Crystal, Space group, Case, Method, Remark, Result
glassy 66.7Ta2O5–13.5P2O5–19.8SiO2 (mol%), -, -, ML-r2SCAN+rVV10, a learned potential made the glass, formation energy E_f -2.92 eV per atom
glassy 62.2Al2O3–18B2O3–19.8SnO2 (mol%), -, -, ML-r2SCAN+rVV10, a learned potential made the glass, Young's modulus 141 GPa
"In0.375Al0.5625Ga0.0625As0.25Sb0.75/Mg0.0625Zn0.9375Te heterojunction, strained to GaSb (001)", -, -, ML-HSE06 + SOC, this method failed a lab check, conduction band lineup (second layer measured from the first layer) 0.40 eV
calcium indium sulfide Ca3In2S4, "P-3m1, No. 164", N-for-S substitution (N_S), ML-r2SCAN+rVV10 with HSE06 band edges, further charges may be stable, ε(0/-1) − Ev 0.04 eV
I41/amd Sn(110) on P4/nmm BiOBr(001), -, -, ML-r2SCAN+rVV10 with HSE06 band edges, this method failed a lab check, n-type barrier height -0.30 eV
rubidium hafnium plutonium sulfide Rb4HfPu3S8, "R-3m, No. 166", -, ML-r2SCAN+rVV10, -, estimated band gap 0.00 eV
two-layer HfSe3, -, -, ML-r2SCAN+rVV10, this method failed a lab check, ideal work of separation 0.339 J/m²
PrCd (110)/SiGe (110), -, -, ML-r2SCAN+rVV10 with HSE06 band edges, this method failed a lab check; 4f levels left out, n-type barrier height 0.67 eV